Estimates, from a fitted model

For each compound: ML-estimated θ_D [K]; ML-estimated Young's modulus [GPa]; ML-estimated thermal conductivity κ [W m⁻¹ K⁻¹]; ML-estimated linear thermal expansion coefficient [ppm/°C]; ML-estimated volume per atom [Å³]
YAgCd is 220 73 19.9 16.0 23
ScBiAg2O4 [P-3m1] is 262 80 2.02 6.7 15.2
ZrNbRh is 285 150 15.0 7.5 17.7
VNNi2 is 450 240 13.8 11.0 10.1
Sr2MnAsSb is 230 64 1.49 14.3 30
CsCe2AlP4O16 is 403 100 3.01 7.1 14.5
YbPd2Mg is 200 74 39.1 16.8 18.2
CaCo3Si8 is 613 220 17.6 10.2 13.9
PNiSn is 347 140 21.0 12.1 16.4
cubic ZrNb2 [Fd-3m] is 201 65 15.8 7.2 19.8
InNiTe is 217 80 17.9 15.3 21
HfNbMgTaZr is 232 120 17.1 7.7 21
Rb2Pd3S4 is 165 25 1.89 27.6 24
Lu0.83Sc0.17MnSi is 355 170 3.23 12.1 17.3
Ca0.9Tb0.1Pt3Ge is 233 140 12.1 11.1 17.9
SnBi4Se3 is 157 49 0.70 16.8 30